Machine-learning estimates, not calculations

Crystal  Space group  System  Theory  Result
o-HfO2  Pca21  W_Hf–H_i center  ML-HSE  binding energy of the complex for neutral pair from neutral constituents (positive = bound) 1.81 eV
zinc-blende SiGe  F-43m  Be on Si's site next to interstitial Na, an ordered alloy  surrogate HSE  binding energy of the complex for Fermi level at the conduction band minimum (positive = bound) 0.81 eV
tetragonal HfO4Si  I41/amd  Se_O–C_i center  ML-HSE  binding energy of the complex for Se_O⁰ + C_i⁴⁺ → (Se_O-C_i)⁴⁺ (positive = bound) 1.09 eV
4H-SiC  P63mc  In on Si's site next to S on C's site  ML-estimated HSE  binding energy of the complex for In_Si¹⁻ + S_C⁰ → (In_Si-S_C)¹⁻ (positive = bound) 0.5 eV
alpha-Al2O3  R-3c  La on Al's site next to P on Al's site  ML-predicted HSE  binding energy of the complex for Fermi level at the conduction band minimum (positive = bound) 1.14 eV
bixbyite In2O3  -  Ba_In–N_i center  ML-estimated HSE  binding energy of the complex for Ba_In¹⁻ + N_i²⁺ → (Ba_In-N_i)¹⁺ (positive = bound) 1.18 eV
rutile SnO2  P42/mnm  Al on Sn's site next to K on Sn's site  surrogate HSE  binding energy of the complex for neutral pair from neutral constituents (positive = bound) 1.69 eV
β-Ga2O3  C2/m  C on Ga's site next to Zr on Ga's site  ML-estimated HSE  binding energy of the complex for Fermi level in the middle of the gap (positive = bound) 0.06 eV
low quartz (O2Si)  -  v_O–H_i center  ML-HSE  binding energy of the complex for v_O⁰ + H_i¹⁺ → (v_O-H_i)¹⁺ (positive = bound) 0.99 eV
beta-N4Si3  -  Sc_Si–N_i center  estimated HSE  binding energy of the complex for Sc_Si¹⁻ + N_i¹⁺ → (Sc_Si-N_i)⁰ (positive = bound) 1.18 eV
AsGa  -  I_As–Si_Ga center  ML-predicted HSE  binding energy of the complex for I_As⁰ + Si_Ga¹⁺ → (I_As-Si_Ga)¹⁺ (positive = bound) 0.21 eV
MgO  Fm-3m  As on Mg's site next to Ga on Mg's site  ML-HSE  binding energy of the complex for Fermi level in the middle of the gap (positive = bound) -0.14 eV
2H-MoS2  P63/mmc  defect pair of silicon incorporated on the molybdenum sublattice and a vanadium interstitial defect  ML-estimated HSE  binding energy of the complex for neutral pair from neutral constituents (positive = bound) 3.33 eV
zinc-blende InP  F-43m  F on P's site next to interstitial Cu  estimated HSE  binding energy of the complex for F_P²⁺ + Cu_i¹⁺ → (F_P-Cu_i)³⁺ (positive = bound) -0.45 eV
sinoite (N2OSi2)  -  F_O–Ni_i center  estimated HSE  binding energy of the complex for F_O¹⁺ + Ni_i⁰ → (F_O-Ni_i)¹⁺ (positive = bound) 0.55 eV
AlN  -  Na_Al–Ti_Al center  ML-estimated HSE  binding energy of the complex for Na_Al¹⁻ + Ti_Al¹⁺ → (Na_Al-Ti_Al)⁰ (positive = bound) 0.92 eV
monoclinic ordered Hf0.5Zr0.5O2  Pc  Ge_Hf–Fe_i center, ordered alloy  ML-HSE  binding energy of the complex for Ge_Hf²⁻ + Fe_i⁰ → (Ge_Hf-Fe_i)²⁻ (positive = bound) 0.59 eV
monoclinic O2Zr  P21/c  Cl_O–In_Zr center  ML-estimated HSE  binding energy of the complex for Cl_O³⁺ + In_Zr¹⁺ → (Cl_O-In_Zr)⁴⁺ (positive = bound) 1.16 eV
monoclinic GaInO4Zn  P2/m  Mg_In–Ti_In center, ordered alloy  surrogate HSE  binding energy of the complex for Mg_In¹⁻ + Ti_In¹⁺ → (Mg_In-Ti_In)⁰ (positive = bound) 0.41 eV
ceria (CeO2)  -  Ga_O–Re_Ce center  ML-HSE  binding energy of the complex for Ga_O¹⁺ + Re_Ce³⁺ → (Ga_O-Re_Ce)⁴⁺ (positive = bound) 1.02 eV
Ge  -  B_Ge–Mn_i center  estimated HSE  binding energy of the complex for B_Ge¹⁻ + Mn_i¹⁺ → (B_Ge-Mn_i)⁰ (positive = bound) 0.49 eV
rutile GeO2  -  Ga_Ge–Na_Ge center  estimated HSE  binding energy of the complex for Fermi level in the middle of the gap (positive = bound) -0.72 eV
ZrSiO4  I41/amd  vacancy of Si next to interstitial K  ML-estimated HSE  binding energy of the complex for Fermi level at the valence band maximum (positive = bound) 1.93 eV
cubic BAs  F-43m  F on As's site next to Te on As's site  surrogate HSE  binding energy of the complex for Fermi level in the middle of the gap (positive = bound) 0.73 eV
OZn  -  Zn_O–Li_i center  ML-HSE  binding energy of the complex for Zn_O⁴⁺ + Li_i¹⁺ → (Zn_O-Li_i)⁵⁺ (positive = bound) -1.21 eV
Si  -  Se_Si–Cu_i center  ML-estimated HSE  binding energy of the complex for Se_Si⁰ + Cu_i⁰ → (Se_Si-Cu_i)⁰ (positive = bound) 0.78 eV
bromellite (BeO)  -  Ge_Be–Na_Be center  estimated HSE  binding energy of the complex for Ge_Be²⁺ + Na_Be⁰ → (Ge_Be-Na_Be)²⁺ (positive = bound) 0.27 eV
C  Fd-3m  P on C's site next to interstitial Fe  surrogate HSE  binding energy of the complex for Fermi level in the middle of the gap (positive = bound) -0.81 eV
alpha-CaF2  -  As_Ca–Na_Ca center  ML-predicted HSE  binding energy of the complex for Fermi level in the middle of the gap (positive = bound) 0.54 eV